| compound | functional | remark | zero-frequency dielectric constant |
|---|---|---|---|
| amorphous Nb46Al31Ti23 oxide | ML-r2SCAN | a learned potential made the glass | 18.8 |
| amorphous Si37Sn26Zn19Ga18 oxide | ML-r2SCAN | a learned potential made the glass | 9.1 |
| Zn-Ta-B-La-O glass (cation ratio Zn:Ta:B:La = 42:34:18:6) | ML-r2SCAN | a learned potential made the glass | 14.9 |
| tantalum-arsenic-antimony-selenium glass (45 at.% Ta, 35 at.% As, 11 at.% Sb and 9 at.% Se) | ML-r2SCAN | a learned potential made the glass | 19.9 |
| Ga-B-Hf-Sr-O glass (cation ratio Ga:B:Hf:Sr = 54:27:11:8) | ML-r2SCAN | a learned potential made the glass | 10.1 |
| amorphous In53Zr19Se28 | ML-r2SCAN | a learned potential made the glass | 24.9 |
| amorphous Si72Mg28 oxynitride with 64% N | ML-r2SCAN | a learned potential made the glass | 8.7 |
| germanium-arsenic-selenium glass (29 at.% Ge, 44 at.% As and 27 at.% Se) | ML-r2SCAN | a learned potential made the glass | 15.9 |